ML estimates for materials that may not exist (not calculations):

Formula & Symmetry & Method & Estimated E_gap [eV] \\
\hline
rhombohedral AsGaGe2Te6 & No. 146 & ML-DD-r2SCANH with spin-orbit coupling & 0.7 \\
orthorhombic SbSc2Se & No. 59 & ML-hybrid DFT (HSE06) & 0.0 \\